WRh3 on AlP(001)
functional: ML-r²SCAN with HSE06 band edges
remark: this method failed a lab check
electron Schottky barrier: 0.77 eV